Please note that all values here are machine-learned estimates of the indicated method's results, not actual calculations or measurements. Some random noise has been added.

For reference, the surrogate HSE06 defect-pair binding energy for a vacancy on the Ga sublattice in the first coordination shell of the Br_P substitutional defect in GaP (remark: all defects neutral) is 3.8 eV.
The surrogate HSE06 number for the pair stabilization energy (energy saved by combining two neutral defects into a neutral complex) of WS2 (P63/mmc) containing one N atom in place of a host S atom and substitutional N on the S site as nearest neighbours is 0.64 eV.
With exchange and correlation described by surrogate HSE06, the pair binding strength (energy by which the neutral pair lies below its separate neutral constituents) for the V_Se defect in monolayer WSe2 after capturing one W atom adsorbed on the sheet is about 1.8 eV.
For the association energy (energy released on pairing, with all species neutral) of SiO2 containing the Zn_Si substitutional defect and the B interstitial as nearest neighbours, surrogate HSE06 yields 8.7 eV.
If you need the binding energy (neutral pair relative to its separate neutral parts, positive if bound) for one Nb atom in place of a host W atom directly beside the Se vacancy in monolayer WSe2, surrogate HSE06 gives about 0.37 eV.
For monolayer MoTe2 containing the B-on-Te substitution and an extra vanadium atom on the monolayer as nearest neighbours, surrogate HSE06 gives the neutral-pair binding energy (positive when the pair is more stable than its separate neutral parts) as about 1.3 eV.
Question: For the Mo_i defect immediately neighbouring the O vacancy in tetragonal SrTiO3 (remark: all defects neutral), what is the defect-defect binding energy in surrogate HSE06? Answer: about 1.3 eV.
The surrogate HSE06 functional places the pair binding energy for a single S adatom paired with one Nb atom adsorbed on the sheet at nearest-neighbour distance in monolayer WSe2 (remark: all defects neutral) at 2.65 eV.
The surrogate HSE06 functional places the neutral binding energy (referenced to the two isolated neutral defects, positive if pairing is favoured) for one La atom in place of a host Ga atom with N at a site normally held by P as its nearest neighbour in zinc-blende GaP at about 1.29 eV.
Turning to the nearest-neighbour configuration of one Pd atom adsorbed on the sheet and an added B atom on top of the layer in monolayer MoTe2, the surrogate HSE06 defect binding energy (pair and separate parts all uncharged, positive means bound) amounts to 1.37 eV.
For N substituting for O paired with Re substituting for Al at nearest-neighbour distance in Al2O3 (C2/m) (remark: all defects neutral), we find the surrogate HSE06 defect-defect binding energy to be 2.4 eV.
For the first-neighbour pair formed by a single Nb atom replacing Ge and Cl occupying one O site in GeO2 (P3121), the neutral-pair binding energy (positive when the pair is more stable than its separate neutral parts) at the surrogate HSE06 level of theory is about 1.4 eV.
The entry for a defect pair in SnO2 (P42/mnm) with the Sn vacancy next to Ru substituting for Sn records the surrogate HSE06 binding energy (cost of moving the two defects far apart, all species neutral) as about 2.6 eV.
For the pair dissociation energy (energy needed to split the neutral pair into isolated neutral defects) for a single C atom replacing S with a single Mn atom replacing Mo as its nearest neighbour in monolayer MoS2, the surrogate HSE06 value is 1.2 eV.
System: Br at a site normally held by O in the first coordination shell of the Sn_Ga substitutional defect in Ga2O3; functional: surrogate HSE06; binding energy (energy released when two neutral defects form a neutral pair): 0.2 eV.
[surrogate HSE06] The association energy (energy released on pairing, with all species neutral) for the nearest-neighbour configuration of the P_O substitutional defect and an interstitial Sc atom in polar orthorhombic HfO2 is 4.0 eV.
